Estimates, from a fitted model

# ML-estimated band gap [eV]; ML-estimated Young's modulus [GPa]; ML-estimated polycrystalline bulk modulus [gigapascals]
Sr2La2Se3S2 = 2.56 69 51
Ta2Mn0.03Pd0.97S6 = 0.81 64 49.3
Tl2TeSe3 = 1.13 28 21.3
SbO = 2.00 59 37.7
Y3In5O12 = 3.75 180 163
Cu1.8Ag0.2ZnSnS4 = 1.49 76 69
Sm1.08Sb0.92Te3 = 0.26 57 44.4
LiInGeTe4 = 1.08 30 22.8